Provenance: each value below was estimated by a machine-learned model emulating the named method, and none was calculated or measured. Some random noise has been added.

For an interstitial Pd atom at the Pd3B (relaxed from COD 1511295)/Si(001) interface (remark: an idealized interface), the ML-predicted r2SCAN meta-GGA interface segregation energy (referenced to the dopant inside the semiconductor, negative if the best interface site attracts it) is -1.5 eV.
For substitutional Zn on the Si site where TaMoN meets SiGe(110) (remark: an idealized interface), we find the ML-predicted r2SCAN meta-GGA segregation energy (energy change on moving the dopant from inside the semiconductor to its most stable interface site) to be about -0.42 eV.
Within the ML-predicted r2SCAN meta-GGA approximation, the segregation energy for the Al_i defect at the interface of PdAs2 on Si(001) (remark: an idealized interface) takes the value -2.9 eV.
Modelling one Mn atom in an interstitial position located at the Ge(111)/Zr5Ge3 (Mn5Si3 type) boundary (remark: an idealized interface) with ML-predicted r2SCAN meta-GGA, one finds that the bulk-to-interface segregation energy is -3.1 eV.
Applied to the C interstitial at the Si(111) face beneath a layer of Ti3Ga (remark: an idealized interface), ML-predicted r2SCAN meta-GGA gives the interface segregation energy as -3.0 eV.
Using ML-predicted r2SCAN meta-GGA, we find that the minimum segregation energy (interface minus semiconductor interior, at the most favourable site) for the VNi3/Ge(110) interface with substitutional Ga (remark: an idealized interface) is -0.6 eV.
The table lists the ML-predicted r2SCAN meta-GGA energy of segregation (dopant at the optimal interface site minus dopant in the semiconductor) for the W_i defect at the buried interface of a-Y2Zr2O7-covered Si3Ge(001) (remark: an idealized interface; a learned potential made the glass) as about -0.17 eV.
The ML-predicted r2SCAN meta-GGA functional places the segregation energy for the Be_Ge substitutional defect at the interface that Ge(110) forms with TiSi (remark: an idealized interface) at -0.35 eV.
For the segregation energy (minimum dopant energy over interface sites minus its energy within the semiconductor) of interstitial Au at the plane of contact between a-ScTaO4 and Si(001) (remark: an idealized interface; a learned potential made the glass), ML-predicted r2SCAN meta-GGA yields -0.9 eV.
In ML-predicted r2SCAN meta-GGA, the bulk-to-interface transfer energy (dopant energy at the best interface site minus that in the semiconductor) associated with the Nb_i defect at the interface between Mo and Ge(001) (remark: an idealized interface) is about -2.9 eV.
Using ML-predicted r2SCAN meta-GGA, we find that the interfacial segregation energy (energy at the preferred interface site, taking the semiconductor interior as zero) for Be at a site normally held by Ge at the junction of Ni3Ge and Ge(001) (remark: an idealized interface) is -1.0 eV.
In the ML-predicted r2SCAN meta-GGA description of the Au_i defect at the plane of contact between Zn (hcp) and Si(110) (remark: an idealized interface), the solute segregation energy (energy with the dopant at its preferred interface site less that with it in the semiconductor) is about -3.2 eV.
For the Sc (hcp)/Ge(001) heterointerface hosting interstitial Ni (remark: an idealized interface), the bulk-to-interface transfer energy (dopant energy at the best interface site minus that in the semiconductor) expected from ML-predicted r2SCAN meta-GGA is about -1.4 eV.
